1. Co-Al-Zr metallic glass (26 at.% Al and 4 at.% Zr, balance Co): ML-r2SCAN (remark: a learned potential made the glass) E_form -0.1 eV atom⁻¹
2. film of orthorhombic YSi(010) on rhombohedral NaYS2(10-14), coincidence cell 4: ML-r2SCAN+rVV10 with HSE06 band edges (remark: this method failed a lab check) n-type Schottky barrier height 0.3 eV
3. Hg0.1875Mg0.8125Te/Cd0.875Mg0.125Te on CdTe(001): ML-HSE06 + spin-orbit coupling (remark: this method failed a lab check) CBO (second layer relative to the first layer) -0.3 eV
4. Sc2SiOsXe (space group P4/mbm), Sc diffusion via vacancies, path: the easiest: ML-HSE06 on a learned potential's paths diffusion barrier 1.6 eV
5. amorphous B75Si13La12 oxide: ML-r2SCAN with HSE06's shift (remark: a learned potential made the glass; this method failed a lab check) estimated band gap energy by the Tauc method 6.8 eV
6. Lu2Si3O3N4 (space group P-421m): ML-HSE06 high-frequency dielectric constant 4.0
7. Li3AlHfO5 (space group Cm): ML-r2SCAN estimated band-gap energy 5.2 eV
8. film of tetragonal InGaSb2(100) [zincblende (110)] on rhombohedral Al2O3(0001): ML-r2SCAN+rVV10 with HSE06 band edges VBO (film relative to the substrate) 3.2 eV
9. TaAlGa2 (space group Cm): ML-r2SCAN compression modulus 141 GPa
10. AgZnInSe3 (space group C2221): ML-r2SCAN modulus of rigidity (G) 18 GPa
11. SrMgBiF (space group P4/nmm): ML-r2SCAN+rVV10 modulus of rigidity (G) 25 GPa
12. interface of HgCdS (Hg fraction 0.5) with In0.5Ga0.5As0.5625P0.4375, (001) orientation, at the in-plane lattice constant of AlAs0.5625P0.4375: ML-HSE06 + spin-orbit coupling (remark: this method failed a lab check) CBO (second layer relative to the first layer) 0.9 eV
13. Co5GaAl2B2 (space group P4/mbm), neutral Al vacancy, Al-rich: ML-r2SCAN formation enthalpy 2.8 eV
14. Ta3NiB5 (space group P-62c): ML-r2SCAN estimated band-gap energy 0.0 eV
15. V4Si3N (space group Pm-3m), neutral N vacancy, N-rich: ML-r2SCAN formation enthalpy 1.9 eV
16. ZnBe3Te4 (space group P63mc), Te self-interstitial, at the allowed chemical potentials that minimize its formation energy: ML-r2SCAN+rVV10 with HSE06 band edges (remark: further charges may be stable) energy of defect formation with the Fermi level at the gap centre 3.5 eV
17. Al4V3Ga2Si6O24 (space group P-3): ML-r2SCAN+U compression modulus 184 GPa
18. Zr2B2Cl (space group Imma): ML-r2SCAN estimated band-gap energy 0.0 eV
19. AgAlP4S8 (space group F-43m): ML-r2SCAN enthalpy of formation -0.3 eV atom⁻¹
20. ZrTi7C4N16(101) (space group Pmm2), from the bulk band edges: ML-r2SCAN ionization energy 5.5 eV
21. SrHf2Ga6Sn6Ir4Ru4 (space group I-4): ML-r2SCAN+rVV10 estimated band-gap energy 0.0 eV
22. K2Sr6Al2Sn2SO15 (space group P-1): ML-r2SCAN+rVV10 estimated band-gap energy 3.0 eV
23. RbNa3Cu13Sn4 (space group R-3m): ML-r2SCAN modulus of rigidity (G) 26 GPa
24. RuO2(001) (space group C2/m): ML-r2SCAN ionization energy 5.9 eV